Surrogate-model predictions

Formula	Method	Remark	Work of separation [J m⁻²]
Fm-3m ScSe(100) on I4/mmm TiH2(101)	surrogate r2SCAN+rVV10	-	0.9
Cmcm NbB(010) on P4/mcc TaTe4(110)	surrogate r2SCAN+rVV10	-	2.4
Sr(001) on CrB-structured TaB(111)	surrogate r2SCAN+rVV10	this method has passed no lab check, and failed one on pairs that react	1.8
YH2(110)/RuSi(100)	surrogate r2SCAN+rVV10	this method failed a lab check: work of separation	2.4